ScIr/Si (001) Schottky junction, with interfacial Se
functional: ML-r²SCAN with HSE06 band edges
remark: this method failed a lab check
hole Schottky barrier: 0.87 eV

TiSb/Si (110) Schottky junction
functional: ML-r²SCAN with HSE06 band edges
remark: this method failed a lab check
hole Schottky barrier: 0.79 eV